Estimated by a model fitted to DFT

With estimated r2SCAN+rVV10, we obtain for SrHg (100)/ZnAl2O4 (100) (remark: this method failed a lab check: work of separation) a W_sep of 2.87 J m⁻².

Calculations on TaSi2 (10-10)/tetragonal MoO2 (001) with estimated r2SCAN+rVV10 yield a W_sep of 2.79 J m⁻².

With estimated r2SCAN+rVV10, we obtain for Er2O2Se (0001)/PbSe (111) a W_sep of 0.32 J m⁻².

With estimated r2SCAN+rVV10, we obtain for CrO2 (110)/VB2 (10-12) a W_sep of 3.88 J m⁻².

With estimated r2SCAN+rVV10, we obtain for rhombohedral Ga2O3 (01-12)/NaHF2 (11-20) a W_sep of 0.94 J m⁻².

Calculations on the interface between Cu3Au (111) and MoB (110) with estimated r2SCAN+rVV10 (remark: this method has passed no lab check, and failed one on pairs that react) yield a W_sep of 3.04 J m⁻².

With estimated r2SCAN+rVV10, we obtain for ZrB2 (0001)/Pt (100) a W_sep of 6.73 J m⁻².

Calculations on ZrTe (11-20)/TiGa3 (001) with estimated r2SCAN+rVV10 yield a W_sep of 2.21 J m⁻².

With estimated r2SCAN+rVV10, we obtain for Mo3Si (111)/LaPb3 (111) a W_sep of 2.54 J m⁻².

Calculations on PdCoO2 (01-12)/YGa2 (10-11) with estimated r2SCAN+rVV10 yield a W_sep of 2.25 J m⁻².

Calculations on Ru7B3 (10-10)/InI (010) with estimated r2SCAN+rVV10 (remark: this method failed a lab check: work of separation) yield a W_sep of 1.62 J m⁻².

With estimated r2SCAN+rVV10, we obtain for Nb (110)/V2C (010) a W_sep of 4.93 J m⁻².

Calculations on Im-3m Ta(100) on Pm-3m KTaO3(110) with estimated r2SCAN+rVV10 (remark: this method failed a lab check: work of separation) yield a W_sep of 2.14 J m⁻².

Calculations on Tc (10-10)/Mo (100) with estimated r2SCAN+rVV10 yield a W_sep of 5.05 J m⁻².

Calculations on CoSn2 (100)/Nb3Sn (111) with estimated r2SCAN+rVV10 yield a W_sep of 2.91 J m⁻².

Calculations on ZrB2 (10-11)/orthorhombic BaTiO3 (010) with estimated r2SCAN+rVV10 (remark: this method failed a lab check: work of separation) yield a W_sep of 1.64 J m⁻².